Estimated by a model fitted to DFT

La(001)/Ga-terminated Ti<sub>2</sub>GaC(0001) (211 MAX structure) / surrogate r2SCAN+rVV10 (remark: this method has passed no lab check, and failed one on pairs that react) / reversible work per unit area to separate the interface into two free surfaces 2.42 J m-2
P6<sub>3</sub>/m Nb<sub>3</sub>S<sub>4</sub>(11-20) deposited on Fm-3m Co<sub>2</sub>FeAl(111) / surrogate r2SCAN+rVV10 / work per unit area to separate the interface into two free surfaces 2.2 J m-2
P6/mmm ThNi2(0001) on P63/mmc Nb2GaC(0001) / surrogate r2SCAN+rVV10 / work per unit area to separate the interface into two free surfaces 4.98 J m-2
Pnma PdSi(011) deposited on P4/nmm LaOF(101) / surrogate r2SCAN+rVV10 (remark: this method failed a lab check: work of separation) / work per unit area to separate the interface into two free surfaces 1.1 J m-2
I4/mcm W<sub>5</sub>Si<sub>3</sub>(101) deposited on R-3 ZnSnF<sub>6</sub>(01-12) / surrogate r2SCAN+rVV10 (remark: this method failed a lab check: work of separation) / work per unit area to separate the interface into two free surfaces 1.17 J m-2
I4/mcm Co<sub>2</sub>B(110) deposited on Immm V<sub>3</sub>B<sub>4</sub>(001) / surrogate r2SCAN+rVV10 / work per unit area to separate the interface into two free surfaces 5.02 J m-2
P6<sub>3</sub>/mcm Y<sub>5</sub>Si<sub>3</sub>(0001) deposited on Fddd TiSi<sub>2</sub>(001) / surrogate r2SCAN+rVV10 / work per unit area to separate the interface into two free surfaces 2.44 J m-2
I4/mcm Hf<sub>2</sub>Ge(211) deposited on P4/mmm BaNb<sub>7</sub>O<sub>9</sub>(001) / surrogate r2SCAN+rVV10 / work per unit area to separate the interface into two free surfaces 1.66 J m-2
P-3m1 MgAl<sub>2</sub>C<sub>2</sub>(0001) deposited on Pnma LaScO<sub>3</sub>(100) / surrogate r2SCAN+rVV10 / work per unit area to separate the interface into two free surfaces 1.39 J m-2
Fd-3m LaMg<sub>2</sub>(111) deposited on Fd-3m YIr<sub>2</sub>(111) / surrogate r2SCAN+rVV10 / work per unit area to separate the interface into two free surfaces 3.24 J m-2
P6/mmm NbB<sub>2</sub>(0001) deposited on Pnma NaMgF<sub>3</sub>(010) / surrogate r2SCAN+rVV10 (remark: this method failed a lab check: work of separation) / work per unit area to separate the interface into two free surfaces 1 J m-2
Pm-3m TmTl(111) on P213 CoSi(111) / surrogate r2SCAN+rVV10 / work per unit area to separate the interface into two free surfaces 3.07 J m-2